Approximate values from a learned model (not first-principles results).

Compound	Symmetry	Case	Method	Remark	Result
Ho3NO3	Pnma, no. 62	(011) surface	ML-r2SCAN+rVV10	-	E_surf 1.44 J/m^2
MnN	Pm-3m	neutral Mn vacancy, Mn-rich	ML-r2SCAN	-	formation energy 1.60 eV
Fm-3m CaS(100) on Fm-3m Yb(100)	-	-	ML-r2SCAN+rVV10	this method failed a lab check	work of interfacial separation 0.96 J/m^2
film of hexagonal InGaO3(0001) on orthorhombic KO(111)	-	-	ML-r2SCAN+rVV10	this method failed a lab check	work of interfacial separation 0.50 J/m^2
ZrIn6CuO2	C2, no. 5	-	ML-r2SCAN+rVV10	-	formation energy per atom -0.88 eV/atom
TiSi31	I-43m, no. 217	phosphorus-on-silicon substitution (P_{Si})	ML-DD-RSH-CAM	further charges may be stable	trap level Et − Ev (+/0) 0.99 eV
HgxZn1−xSe (x = 0.125)–InxGa1−xP (x = 0.875) heterointerface grown on GaAs(001)	-	-	ML-HSE06 + spin-orbit coupling	this method failed a lab check	conduction band offset of In0.875Ga0.125P with respect to Hg0.125Zn0.875Se -0.02 eV
ErSi/c-BN(110)	-	-	ML-r2SCAN with HSE06 band edges	this method failed a lab check; 4f levels left out	n-type barrier height 2.78 eV
film of trigonal BaMg2P2(0001) on matlockite-type BaHBr(001)	-	-	ML-r2SCAN+rVV10	this method failed a lab check	work of interfacial separation 0.39 J/m^2
BaSO4(100)–TiN(001) interface	-	-	ML-r2SCAN+rVV10	this method failed a lab check	work of separation (WoS) 0.57 J/m^2
LiRh6In5	C2/m	(131) surface	ML-r2SCAN	-	E_surf 1.44 J/m^2
a-La18.2Si15.3Ta3.7O54N8.8	-	-	ML-r2SCAN	a learned potential made the glass	formation energy E_f -3.09 eV/atom